{"formula": "C12H8O14Sr2", "sg": "P-1", "xc": "ML-r²SCAN+rVV10", "hole mass [m_e]": 7.2}
{"formula": "orthorhombic SrSiPSe₂", "sg": "Cmc2₁", "xc": "an ML model of a calculation of effective masses (r²SCAN on HSE06's structure, without spin-orbit coupling)", "mean hole mass [mₑ]": 0.99}
{"formula": "triclinic PdAuF₅", "sg": "P1̄", "xc": "ML-DFT (r2SCAN)", "hole mass [m_e]": 2.02}
{"formula": "monoclinic LaMnSnS₃", "sg": "P2₁/m", "xc": "ML-DFT (r2SCAN)", "hole mass [m_e]": 1.25}
{"formula": "monoclinic CsKPo₂S₃", "sg": "P2₁", "xc": "ML-r²SCAN+rVV10", "hole mass [m_e]": 1.13}
{"formula": "triclinic C₁₇H₁₅ClO₃S", "sg": "P1̄", "xc": "ML-r²SCAN+rVV10", "hole mass [m_e]": 10.7}
{"formula": "tetragonal Cs₂CBrCl₃", "sg": "I4mm", "xc": "ML-r²SCAN+rVV10", "hole mass [m_e]": 3.4}
{"formula": "KVO(PO4)", "sg": "I-42m", "xc": "ML-r²SCAN+U", "hole mass [m_e]": 14.9}
{"formula": "triclinic NaBa₂InO₄", "sg": "P1̄", "xc": "ML-DFT (r2SCAN)", "hole mass [m_e]": 4.2}
{"formula": "monoclinic Ca₂VInMoO₇", "sg": "C2/m", "xc": "ML-r²SCAN+U", "hole mass [m_e]": 4.1}
{"formula": "rhombohedral BiInSe₃", "sg": "R3̄m", "xc": "ML-DFT (r2SCAN)", "hole mass [m_e]": 0.64}
{"formula": "rhombohedral NbV(PO₄)₃", "sg": "R3c", "xc": "ML-r²SCAN+U", "hole mass [m_e]": 10.1}
{"formula": "orthorhombic Ag₂ZnTiO₄", "sg": "Pca2₁", "xc": "an ML model of a calculation of effective masses (r²SCAN on HSE06's structure, without spin-orbit coupling)", "mean hole mass [mₑ]": 3.8}
{"formula": "tetragonal BaRaMn₂O₆", "sg": "P4₂/m", "xc": "ML-r²SCAN+U", "hole mass [m_e]": 4.6}
{"formula": "orthorhombic Ag₃VCl₆·4H₂O", "sg": "Immm", "xc": "ML-r²SCAN+U", "hole mass [m_e]": 4.6}
{"formula": "CeHBr2", "sg": "R3m", "xc": "ML-r²SCAN+rVV10", "hole mass [m_e]": 23.9}
{"formula": "monoclinic Be₃BPON₄", "sg": "P2₁", "xc": "ML-r²SCAN+rVV10", "hole mass [m_e]": 1.37}
{"formula": "orthorhombic SrHgSnS₄", "sg": "Pnn2", "xc": "ML-r²SCAN+rVV10", "hole mass [m_e]": 1.30}
{"formula": "Al4As2O9", "sg": "P-3c1", "xc": "ML-r²SCAN+U", "hole mass [m_e]": 1.72}
{"formula": "trigonal GeZnPdF₆", "sg": "P3̄1c", "xc": "ML-DFT (r2SCAN)", "hole mass [m_e]": 5.9}
{"formula": "monoclinic Ba₂P₆O₁₇", "sg": "P2₁/c", "xc": "ML-DFT (r2SCAN)", "hole mass [m_e]": 24.5}
{"formula": "monoclinic Ti₂ZnP₆N₁₈", "sg": "C2/c", "xc": "ML-r²SCAN+rVV10", "hole mass [m_e]": 2.86}
{"formula": "CaFe2O4-type SrSm₂O₄", "xc": "ML-DFT (r2SCAN)", "hole mass [m_e]": 3.5}
{"formula": "monoclinic C₈H₁₆N₂O₂S₂", "sg": "P2₁/c", "xc": "ML-r²SCAN+rVV10", "hole mass [m_e]": 6.9}